Predictions of a model fitted to DFT

With ML-r2SCAN meta-GGA, we obtain for BaSrCa6La2Ga9 (I4/mcm) a rigidity modulus of 26.5 GPa. With ML-r2SCAN meta-GGA, we obtain for Hg5Cd3Zn2Te6Se4 (Ima2, No. 46) a rigidity modulus of 15.3 GPa. With ML-r2SCAN meta-GGA, we obtain for K7Sn3Mg3O3F13 (P4/nmm) a rigidity modulus of 29.2 GPa. With ML-r2SCAN meta-GGA, we obtain for TiTa19Yb6C22 (Cccm, No. 66) a rigidity modulus of 151 GPa.